compound	theory	contact potential [eV]
Ti5Al2C3 (0001)/Fe3C (110) junction	ML-r2SCAN+rVV10	0.26